GdCu5WO7 (Imm2) | ML-DFT (r2SCAN) | electronic polarisability 27.1 Å³ per formula unit